Estimates for ideal, clean interfaces

Calculations on P63/mmc Hf(10-11) on Pnma PrScO3(100) with ML-r2SCAN+rVV10 (remark: this method failed a lab check: work of separation) yield a work of separation of 2.4 J/m².
With ML-r2SCAN+rVV10, we obtain for CoB (210) grown on MoN (10-10) a work of separation of 3.44 J/m².